Machine-learning estimates, not calculations

Crystal; System; Method; Binding energy (positive if they attract) (In_C(0) + Be_i(+2) → In_C–Be_i(+2)) [eV]
3C-SiC; Be_i interstitial beside an In atom occupying a C site; estimated HSE06; 1.02